Surrogate-model predictions

HfZrO₄ (HZO) (space group Pc), sodium-silicon pair (Na_Zr–Si_Hf), alloy in an ordered configuration; ML-predicted HSE06 (remark: shallow levels aren't counted); (0/−) acceptor level above the valence band 1.03 eV
hexagonal lanthanum(III) oxide, scandium-vacancy pair (Sc_La–V_O); surrogate HSE06 (remark: shallow levels aren't counted); (0/2−) transition level above the valence band 5 eV